# Surrogate-model predictions for real and hypothetical materials (not calculations)

We ran ML-r2SCAN+rVV10 on a neutral Zn vacancy in SrAlZn [Cm] (Zn-rich) and found that its energy of formation is 1.02 eV.